Estimates for ideal, clean interfaces

[surrogate r2SCAN+rVV10] orthorhombic Zn2SnO4(101) [spinel (111)] on an orthorhombic CaH2(001) substrate: interface separation energy = 1.9 J m-2
[surrogate r2SCAN+rVV10] trigonal Sc2C(01-11) on a tetragonal CaMoO4(101) substrate (remark: this method failed a lab check: work of separation): interface separation energy = 1.6 J m-2
[surrogate r2SCAN+rVV10] antifluorite Rh2P(111) on a rhombohedral YI3(0001) substrate (remark: this method failed a lab check: work of separation): interface separation energy = 0.5 J m-2
[surrogate r2SCAN+rVV10] TiAl-terminated antiperovskite-type Ti3AlC(111)–Rh(001) interface (remark: this method has passed no lab check, and failed one on pairs that react): work of interfacial separation per unit area = 6.1 J m-2